These calculated values have been blurred a little, so none is exact.

Applied to the 4H SiC(11-20)/SiO2(10-10) [P3_221] heterointerface, approximate r2SCAN+rVV10 with HSE06 band edges gives the barrier height for holes going from SiC to SiO2 as about 3.0 eV.
We report the approximate HSE06+SOC ΦBn shift for the P-on-Si defect in atomic layer 4 (site 1, next to 4 Si atoms) of the Si/amorphous Co0.50Si0.50 junction, sample 2 as -1.03 eV.
Within the approximate HSE06 approximation, the pairing energy for EF at the CBM (energy released on pairing) for the Be–Be complex (Be_Si–Be_Si) in 4H-CSi (remark: Be_Si–Be_Si(-4) may not be converged; Be_Si–Be_Si can rearrange into a lower defect) takes the value -2.06 eV.
At the approximate r²SCAN level, the 3D migration barrier for Ni migration by the vacancy mechanism in ZnSe (F-43m, zinc-blende, on Zn's site, paired with a vacancy of Zn, charge -2, unpaired electrons: 2) is 1.06 eV.
The approximate r²SCAN data give the Arrhenius activation energy for diffusion for v_W-mediated Cu_W diffusion in W as 5.0 eV.
For Au migration by the interstitial mechanism in SnO2 (P42/mnm, rutile, charge +1), the approximate HSE06 ΔEm ([0 0 1] direction) is 0.2 eV.
The electron barrier height obtained with approximate r2SCAN with HSE06 band edges for the NiAs/SiGe(110) contact (remark: this method failed its lab check) is about 1.1 eV.
The charge-state transition level (0/+) referenced to the VBM for Al on Ge's site next to Hf on Ge's site in alpha-quartz GeO2 (P3121) (remark: the host may rearrange around Al_Ge–Hf_Ge(+1)), according to approximate PBE0, is about 0.5 eV.
The barrier height for holes going from Al0.0625Ga0.9375N to Al0.9375Ga0.0625N that approximate HSE06+SOC assigns to the Al0.0625Ga0.9375N/Al0.9375Ga0.0625N heterojunction, coherently strained to (0001)-oriented AlN (remark: this method failed a lab check: barrier for holes) is about 0.9 eV.
Q: What is the approximate r²SCAN 3D migration barrier for diffusion of interstitial N in W? A: 0.81 eV.
The approximate r²SCAN value of the charge-state transition level (0/2+) referenced to the VBM for the Sn–vacancy complex (Sn_Hf–v_O) in monoclinic HfO2 is about 1.94 eV.
Entry for oxygen in cobalt at 750 K: approximate r²SCAN E_seg,min = about -1.62 eV.
The table lists the approximate HSE06 pairing energy for EF at the CBM (energy released on pairing) for the Zn–Zn complex (Zn_Ga–Zn_Ga) in GaSb as -0.3 eV.
With approximate r²SCAN, the barrier height for electrons going from In0.5Ga0.5As to In0.5Al0.5As for the interface of In0.5Al0.5As on In0.5Ga0.5As(001) is about 0.65 eV.
